glassy gallium-antimony (87 at.% Ga and 13 at.% Sb) was studied in ML-hybrid DFT (HSE06) (remark: a learned potential made the glass), where its estimated gap without tail states equals 1.77 eV.

Within an ML model of the study of adsorption in HSE06 (starting from r²SCAN+rVV10's structures), YMoSb4(010) (No. 69) is found to have an E_ad of H using HSE06 of -0.40 eV.

Within ML-DFT (r2SCAN), Ba3SrTa2MoS9O3 (No. 176) is found to have a high-frequency dielectric constant ε_∞ (r2SCAN) of 5.46.

a LaSi gate electrode on amorphous Al2O3 was studied in ML-DFT (r2SCAN) (remark: a learned potential made the glass; this method failed a lab check), where its effective metal work function equals 3.37 eV.

LaZrRhSi (No. 38) was studied in ML-DFT (r2SCAN), where its Drude plasma frequency equals 2.84 eV.

Tl in hcp Co at 500 K was studied in ML-DFT (r2SCAN), where its GB segregation free energy equals -0.83 eV.

Within ML-hybrid DFT (HSE06), NiGe(SO4)2(100) (No. 12) (from the bulk band edges) is found to have an ionization energy of 9.02 eV.

Within ML-DD-RSH-CAM, Mo_{Ta} in Ca2Ta2O7 (No. 12) (remark: further charges may be stable) is found to have a donor level (0/+) above E_v of 4.67 eV.

HfTa2N (No. 129) was studied in ML-DFT (r2SCAN), where its E_form equals -0.94 eV/atom.

Within ML-r²SCAN+rVV10, silicon-tellurium-selenium glass (41 at.% Si, 35 at.% Te and 24 at.% Se) (remark: a learned potential made the glass) is found to have an elastic modulus of 20.4 GPa.

Within ML-DFT (PBEsol), Cr3Mg2Ga9 (No. 71) is found to have an E_form of -0.04 eV/atom.

Within ML-r²SCAN+rVV10, SnS(111) (No. 64) (from the bulk band edges) is found to have an ionization energy of 4.80 eV.

amorphous Al0.5Ta0.5O1.45N0.36 on 4H-SiC was studied in ML-r²SCAN with hybrid band edges (remark: a learned potential made the glass; this method failed a lab check), where its conduction band discontinuity ΔE_c (positive if higher in Al0.5Ta0.5O1.45N0.36) equals 0.10 eV.

Ti-Al-O glass (cation ratio Ti:Al = 55:45) was studied in ML-DFT (r2SCAN) (remark: a learned potential made the glass), where its dielectric constant κ (static) equals 18.7.

Within ML-DFT (r2SCAN), La and Ru on each other's sites in La2RuSi2 (C2/m) (charge: 0) is found to have an E_f (close antisite pair) of 3.43 eV.

Na_{Ta} in Na3TaS4 (No. 215) was studied in ML-r²SCAN+rVV10 with HSE06 band edges (remark: further charges may be stable), where its acceptor level (-/0) above E_v equals 1.94 eV.